# Properties predicted by machine learning for real and hypothetical materials (not simulated directly)

We ran ML-PBEsol with spin–orbit coupling on Be6Nb14Ge9 (P63/mmc) and found that its bulk resistivity at room temperature is 72 μΩ-cm.
When Zr3C (P6322) is calculated with ML-PBEsol with spin–orbit coupling, the bulk resistivity at room temperature is 95 μΩ-cm.
When ScRhAs4Si2 (P4/mmm) is calculated with ML-r²SCAN, the bulk resistivity at room temperature is 41.8 μΩ-cm.
We ran ML-r²SCAN on Sr4AgIn3 (P4/mmm) and found that its bulk resistivity at room temperature is 33.9 μΩ-cm.
We ran ML-r²SCAN on Pd8GaC4 (C2/m) and found that its bulk resistivity at room temperature is 60 μΩ-cm.
When TiNi7BeGa3 (P2/m) is calculated with ML-r²SCAN, the bulk resistivity at room temperature is 27.2 μΩ-cm.
We ran ML-r²SCAN on HfAlB4 (Immm) and found that its bulk resistivity at room temperature is 9.5 μΩ-cm.
When YPd9Au2 (P4/mmm) is calculated with ML-r²SCAN, the bulk resistivity at room temperature is 16.4 μΩ-cm.
We ran ML-PBEsol on Al7ZnFe7Pt (Immm) and found that its bulk resistivity at room temperature is 43.1 μΩ-cm.
When Mg3Zr2Ir8Se3 (P-1) is calculated with ML-PBEsol, the bulk resistivity at room temperature is 70 μΩ-cm.
We ran ML-PBEsol with spin–orbit coupling on Ca2MgNi2 (Immm) and found that its bulk resistivity at room temperature is 12.2 μΩ-cm.
We ran ML-r²SCAN on Sr12Ga4SnO3 (Fm-3m) and found that its bulk resistivity at room temperature is 93 μΩ-cm.
We ran ML-PBEsol on tulameenite (FePt2Cu) and found that its bulk resistivity at room temperature is 5.7 μΩ-cm.
When MoNi2 (Immm) is calculated with ML-PBEsol, the bulk resistivity at room temperature is 12.6 μΩ-cm.
When Ni8Ge2C3 (Pmmn) is calculated with ML-PBEsol, the bulk resistivity at room temperature is 40.1 μΩ-cm.
When ScTe3 (P21/m) is calculated with ML-r²SCAN, the bulk resistivity at room temperature is 56 μΩ-cm.
We ran ML-PBEsol on Mn2Co4GeP (I-4m2) and found that its bulk resistivity at room temperature is 24.6 μΩ-cm.
When Y30Hf11Pd15Rh6Au10 (C2) is calculated with ML-r²SCAN, the bulk resistivity at room temperature is 119 μΩ-cm.
When RaMg2In8Ag (P63/mmc) is calculated with ML-PBEsol with spin–orbit coupling, the bulk resistivity at room temperature is 32.4 μΩ-cm.
We ran ML-PBEsol on Sn7Pt (Im-3m) and found that its bulk resistivity at room temperature is 19.2 μΩ-cm.
When ordered Al0.5In0.5Pd (P4/mmm) is calculated with ML-r²SCAN, the bulk resistivity at room temperature is 8.5 μΩ-cm.
When ScRe2 (P63/mmc) is calculated with ML-r²SCAN, the bulk resistivity at room temperature is 52 μΩ-cm.
When ScFeCo (Imma) is calculated with ML-PBEsol with spin–orbit coupling, the bulk resistivity at room temperature is 20.2 μΩ-cm.
We ran ML-r²SCAN on La2ZnS (Cmcm) and found that its bulk resistivity at room temperature is 89 μΩ-cm.
When Pd8Cr2Se (P4/mmm) is calculated with ML-r²SCAN, the bulk resistivity at room temperature is 54 μΩ-cm.
When Pt2HfSi (Cmcm) is calculated with ML-r²SCAN, the bulk resistivity at room temperature is 36.4 μΩ-cm.
When Sc4P3Se (Cmmm) is calculated with ML-r²SCAN, the bulk resistivity at room temperature is 15.0 μΩ-cm.
When Ca9La3Ir21Ru7 (P-6) is calculated with ML-r²SCAN, the bulk resistivity at room temperature is 106 μΩ-cm.
When Sc2Ga3Zn (P63/mmc) is calculated with ML-r²SCAN, the bulk resistivity at room temperature is 28.7 μΩ-cm.
We ran ML-r²SCAN on MgScAs8Au12 (I4/m) and found that its bulk resistivity at room temperature is 64 μΩ-cm.
We ran ML-r²SCAN on TbNiZn2 (Cmcm) and found that its bulk resistivity at room temperature is 28.5 μΩ-cm.
We ran ML-r²SCAN on ZnAl6Si2 (C2/m) and found that its bulk resistivity at room temperature is 6.1 μΩ-cm.